Machine-learning estimates, not calculations

estimated DFT-r2SCAN gives Si hopping between interstitial positions in AlN (q = +2) a migration barrier of 1.35 eV.
ML-predicted DFT-HSE06 predicts that In migration by the interstitial mechanism in CaF2 (Fm-3m) (fluorite-type, charge +1) has a migration barrier of 1.19 eV.